Machine-learning estimates, not calculations

Crystal  Functional  Remark  Ideal work of separation [J/m^2]
MgF₂ (101) (P4₂/mnm)/BeAl₂O₄ (100) (Pnma) interface  surrogate r2SCAN+rVV10  -  1.62
Pm-3m ErMg(111) on F-43m CdTe(111)A  surrogate r2SCAN+rVV10  this method failed a lab check: work of separation  1.96
ZnAl₂Se₄ (100) (I4̄)/La₄Ti₃O₁₂ (101̄4) (R3̄) interface  surrogate r2SCAN+rVV10  -  0.87
MoSi₂ (101) (I4/mmm)/Ta (111) (Im3̄m) interface  surrogate r2SCAN+rVV10  -  5.15
Au (111) (Fm3̄m)/TbMg (100) (Pm3̄m) interface  surrogate r2SCAN+rVV10  -  3.22
SrSn₂As₂ (0001) (R3̄m)/PdF₄ (100) (Fdd2) interface  surrogate r2SCAN+rVV10  this method failed a lab check: work of separation  3.09
TbZn (100) (Pm3̄m)/KPrO₂ (101̄4) (R3̄m) interface  surrogate r2SCAN+rVV10  this method failed a lab check: work of separation  1.09
Co₂MnGe (111) (Fm3̄m)/SrMg₂As₂ (101̄1) (P3̄m1) interface  surrogate r2SCAN+rVV10  this method failed a lab check: work of separation  1.92